Values estimated by a neural network for possibly hypothetical materials (not calculations):

* amorphous Ba0.7Ta0.3O1.45 on GaN: ML-r²SCAN with hybrid band edges (remark: a learned potential made the glass; this method failed a lab check) conduction band offset (barrier for electrons) 1.55 eV
* ZrB2/β-Ga2O3(100) Schottky junction: ML-r²SCAN interface energy per unit area -1.19 J/m^2
* Ba3P4O9 (space group P-1): ML-r²SCAN+rVV10 modulus of elasticity in shear 18.0 GPa
* NaLa2AgO4 (space group P21), (102) surface: ML-r²SCAN E_vac − E_VBM 4.07 eV
* Hf0.55Te0.34Si0.11O2 glass: ML-r²SCAN+rVV10 (remark: a learned potential made the glass) E 84 GPa
* Ca28V2CrMoO32 (space group P-1): ML-r²SCAN+U estimated band-gap energy 1.33 eV
* Tl15RhO24 (space group C2): ML-HSE formation energy -0.62 eV per atom
* Zn2InNbN4 (space group C2/m): ML-HSE formation energy -0.27 eV per atom
* Ga4GeS8 (space group #216), at 300 K: ML-r²SCAN+rVV10 isotopically pure lattice thermal conductivity 3.9 W m⁻¹ K⁻¹
* Pm-3m ScPt(110) on P63/mmc MnTe(10-10): ML-r²SCAN+rVV10 with HSE06 band edges (remark: this method failed a lab check) Schottky barrier to the conduction band 0.67 eV
* C14H24N6Rb2 (space group P-1), (001) surface: ML-r²SCAN surface energy 0.05 J/m^2
* Zn2InAsWN6 (space group #36): ML-r²SCAN hole effective mass mp* 1.90 m0
* LaRh2Al (space group P4/mmm): ML-r²SCAN estimated band-gap energy 0.00 eV
* MgS0.125Se0.0625Te0.8125/Hg0.375Cd0.625S0.3125Te0.6875 heterojunction on CdTe(110): ML-HSE06 with spin–orbit coupling (remark: this method failed a lab check) valence band discontinuity ΔEv (positive if higher in MgS0.125Se0.0625Te0.8125) -0.65 eV
* Zr2MoO7 (space group #14): ML-r²SCAN and PBEsol ε(0) 19.2
* Ga0.0625In0.9375As/AlAs heterojunction on InP(001): ML-HSE06 with spin–orbit coupling (remark: this method failed a lab check) valence band discontinuity ΔEv (positive if higher in In0.9375Ga0.0625As) 0.52 eV
* SrCa2CdS4 (space group #65), (010) slab: ML-r²SCAN+rVV10 E_vac − E_VBM 5.09 eV
* BaRa7Mg16As16 (space group P1), interstitial As, in the growth that favours it most: ML-r²SCAN with HSE06 band edges (remark: further charges may be stable) formation energy for EF in the middle of the band gap 1.46 eV
* MgAl26N27 (space group F-43m), neutral N vacancy, N-rich: ML-r²SCAN defect formation enthalpy ΔHf 1.40 eV
* glassy Ca81Co9Zr10: ML-r²SCAN (remark: a learned potential made the glass) formation energy 0.11 eV per atom
* BO (space group R-3m): ML-vdW-DF-cx estimated band-gap energy 3.27 eV
* Be on amorphous ZrO2 with 4.5 O/nm² between them: ML-r²SCAN (remark: a learned potential made the glass) unrelaxed Wad 3.53 J/m^2
* K2MgCl3F (space group #71): ML-r²SCAN and HSE06 optical dielectric constant 2.39
* RbHg2AlTe4 (space group #82), Rb vacancy: ML-DD-RSH-CAM (remark: further charges may be stable) (0/1-) thermodynamic transition level above the valence band edge 0.05 eV
* Sr2BaWO6 (space group #87): ML-r²SCAN CBM effective mass 1.02 m0
* Ba in Ag at 500 K: ML-r²SCAN free energy change per solute atom on segregation from the bulk to grain boundaries -1.41 eV
* Mg17Ta3Ga19 (space group #123): ML-r²SCAN formation energy -0.13 eV per atom
* ReSi on β-Ga2O3(100): ML-r²SCAN with HSE06 band edges (remark: this method failed a lab check) Schottky barrier to the conduction band 0.31 eV
* MgSn4Te5 (space group #87): ML-r²SCAN r2SCAN electronic dielectric constant 29.6
* Al alloyed with In (T = 650 K): ML-r²SCAN free energy change per solute atom on segregation from the bulk to grain boundaries -0.50 eV
* K2ZnTe2 (space group R3m): ML-r²SCAN+rVV10 modulus of elasticity in shear 9.8 GPa
* YRh2/ZnTe(001) Schottky junction: ML-r²SCAN with HSE06 band edges (remark: this method failed a lab check) Schottky barrier to the conduction band 0.87 eV